Values estimated by a neural network for possibly hypothetical materials (not first-principles results)

With ML-DFT-HSE06, we obtain for monoclinic Pr2TiO5 (praseodymium titanium oxide) (P21/c) (remark: 4f levels left out) a predicted band gap of 5.51 eV.

Calculations on CsBa2Cl5 (Immm) with ML-DFT-HSE06 yield a predicted band gap of 5.91 eV.

With ML-DFT-HSE06, we obtain for triclinic C7H8Br2 (P-1) a predicted band gap of 4.44 eV.

Calculations on trigonal Cs8Cd4Bi7AsAu8 (P312) with ML-DFT-HSE06 yield a predicted band gap of 1.01 eV.

Calculations on Be4Ge5As6Po (Pccn) with ML-DFT-HSE06 yield a predicted band gap of 0.89 eV.

Calculations on Y6CoBSe4S3 (P4/mmm) with ML-DFT-HSE06 yield a predicted band gap of 0.00 eV.

Calculations on orthorhombic Li4Ti6BeZnO16 (C222) with ML-DFT-HSE06 yield a predicted band gap of 4.46 eV.

Calculations on orthorhombic Zr2TiN4 (zirconium titanium nitride) (Cmc21) with ML-DFT-HSE06 yield a predicted band gap of 0.43 eV.

With ML-DFT-HSE06, we obtain for Na3LiSc8Ir2O13 (R3m) a predicted band gap of 2.52 eV.

With ML-DFT-HSE06, we obtain for monoclinic NbZn16Sn7Si8As32 (C2/c) a predicted band gap of 0.67 eV.

With ML-DFT-HSE06, we obtain for tetragonal La2MgO4 (lanthanum magnesium oxide) (P4/nmm) a predicted band gap of 4.08 eV.

Calculations on MgBe3Se4 (P-1) with ML-GW (G0W0@r2SCAN) yield a predicted band gap of 4.51 eV.

Calculations on Cd31CaTe24S8 (Cmm2) with ML-HSEsol yield a predicted band gap of 1.44 eV.

Calculations on monoclinic Se13H9CaFSO (Cc) with ML-DFT-HSE06 yield a predicted band gap of 2.48 eV.

Calculations on cubic LiGdFeH6 (lithium gadolinium iron hydride) (F-43m) with ML-DFT-HSE06 yield a predicted band gap of 3.61 eV.

Calculations on monoclinic intermetallic Sc3SnBi2 (C2/m) with ML-DFT-HSE06 yield a predicted band gap of 0.00 eV.

Calculations on rhombohedral Sc4Hf3O12 (scandium hafnium oxide) (R-3) with ML-DFT-HSE06 yield a predicted band gap of 5.99 eV.

With ML-evGW0, we obtain for monoclinic K4Sb3Se2S14 (P21/c) a predicted band gap of 3.01 eV.

Calculations on monoclinic Sr2MgAs2 (strontium magnesium arsenide) (C2/c) with ML-DFT-HSE06 yield a predicted band gap of 1.73 eV.

Calculations on hexagonal Ge3SbN3S3 (P63) with ML-DFT-HSE06 yield a predicted band gap of 3.17 eV.

Calculations on monoclinic GaGeS3 (C2/m) with ML-DFT-HSE06 yield a predicted band gap of 2.04 eV.

Calculations on monoclinic Ni2CrSbO6 (P21/c) with ML-DD-RSH-CAM with spin-orbit coupling yield a predicted band gap of 4.79 eV.

Calculations on hexagonal CdWS2 (cadmium tungsten sulfide) (P-6m2) with ML-DFT-HSE06 yield a predicted band gap of 0.00 eV.

Calculations on monoclinic Ni18GeSb6S35 (Pm) with ML-HSEsol yield a predicted band gap of 0.87 eV.